Machine-learning estimates, not calculations

1. Pm-3m TmTl(110) on Ama2 Sr2SnS4(100): estimated r2SCAN+rVV10 (remark: this method failed a lab check: work of separation) work of separation W_sep 1.48 J/m^2
2. Ba3SnO(110) [Pm-3m] grown on RuO2(100) [P4_2/mnm]: estimated r2SCAN+rVV10 work of separation W_sep 1.9 J/m^2
3. Cmcm Ca3VN3(100) on P-3m1 Ge2Sb2Te5(0001): estimated r2SCAN+rVV10 work of separation W_sep 0.77 J/m^2
4. TlSe(100) [I4/mcm] grown on Pr2O2Se(0001) [P-3m1]: estimated r2SCAN+rVV10 work of separation W_sep 0.68 J/m^2
5. Na(100) [Im-3m] grown on LiBr(110) [Fm-3m]: estimated r2SCAN+rVV10 (remark: this method failed a lab check: work of separation) work of separation W_sep 0.24 J/m^2
6. Fm-3m ScS(100) on C2/m CoGe(001): estimated r2SCAN+rVV10 work of separation W_sep 2.54 J/m^2
7. TiAl3(101) [I4/mmm] grown on YPt2(111) [Fd-3m]: estimated r2SCAN+rVV10 work of separation W_sep 3.84 J/m^2
8. AlAs(110) [F-43m] grown on Cu2SiSe3(010) [Cc]: estimated r2SCAN+rVV10 work of separation W_sep 1.58 J/m^2
9. Ti8C5(01-12) [R-3m] grown on CuCrO2(1-102) [R-3m]: estimated r2SCAN+rVV10 (remark: this method failed a lab check: work of separation) work of separation W_sep 2.59 J/m^2
10. P6/mmm SrAg5(0001) on R-3m Sb(0001): estimated r2SCAN+rVV10 work of separation W_sep 1.01 J/m^2
11. Zr2InN(10-10) [P6_3/mmc] grown on Ag2F(01-11) [P-3m1]: estimated r2SCAN+rVV10 work of separation W_sep 2.09 J/m^2
12. Ru2Si(010) [Pnma] grown on PbSe(100) [Fm-3m]: estimated r2SCAN+rVV10 (remark: this method failed a lab check: work of separation) work of separation W_sep 1.64 J/m^2